Estimates for ideal, clean interfaces

When trirutile-type magnesium tantalate (100) with a cubic calcium oxide (100) overlayer is calculated with ML-r2SCAN+rVV10, the work of separation is 0.58 J/m².